Approximate values from a learned model for known or invented materials (not simulated directly):

formula & symmetry & theory & specific heat at constant volume at 298 K [J/g·K] \\
\hline
C4H6MnO6 & R3 & ML-r2SCAN+U+rVV10 & 0.948 \\
RbIn2K3S5 & Cmcm & ML-r2SCAN meta-GGA & 0.440 \\
Sr3CaBe2O9 & P63/mmc, #194 & ML-r2SCAN+U & 0.612 \\
LaCrAs & F-43m, #216 & ML-r2SCAN meta-GGA & 0.273 \\
Si3Mo & Fm-3m & ML-r2SCAN meta-GGA & 0.474 \\
Ag2CuAs2O7 & C2/c, #15 & ML-r2SCAN meta-GGA & 0.425 \\
Sr2ZnBiP & P21/m, #11 & ML-r2SCAN+rVV10 & 0.247 \\
Cr2MoRuO10 & P-1 & ML-r2SCAN+U & 0.542 \\
La3SnGaS7 & P63 & ML-r2SCAN meta-GGA & 0.336 \\
Ba9Mg6Be10Ag10P20 & P-3m1, #164 & ML-r2SCAN+rVV10 & 0.386 \\
Ge2(SO4)F2 & C2/c & ML-r2SCAN meta-GGA & 0.588 \\
Al2InGa3S6 & P-6m2, #187 & ML-r2SCAN meta-GGA & 0.467 \\
Ca2SrAs2 & P21/c, #14 & ML-r2SCAN meta-GGA & 0.377 \\
PtRhAu14 & Imm2 & ML-r2SCAN meta-GGA & 0.133 \\
Mg2Sn & Fm-3m, #225 & ML-r2SCAN meta-GGA & 0.423 \\
RaCa2Sb2 & P-3m1 & ML-r2SCAN+rVV10 & 0.224 \\